crystal; space group; theory; atomisation energy per atom [eV/atom]
AlTe2Y5; I4/mcm; ML-DFT-r2SCAN; 4.53
HgLi2Se4Si; I-4; ML-r²SCAN+rVV10; 3.29
B15Co8Hf6; R3m; ML-DFT-r2SCAN; 6.42
TiIrPtZn; I-4m2; ML-DFT-r2SCAN; 5.59